Surrogate-model predictions

## Pnnm NiSb2(010) on P4/mmm MnPd(110)
ML-r2SCAN+rVV10 results
separation work: 2.11 J/m2

## LaMg<sub>3</sub>(110) covered by Mo<sub>2</sub>B(001)
ML-r2SCAN+rVV10 results
separation work: 2.88 J/m2

## Cs<sub>2</sub>SnCl<sub>6</sub>(100) covered by ZrN(100)
ML-r2SCAN+rVV10 results
remark: this method failed a lab check: work of separation
separation work: 0.36 J/m2

## P-6m2 WC(10-11) on Fm-3m Cu(110)
ML-r2SCAN+rVV10 results
separation work: 3.42 J/m2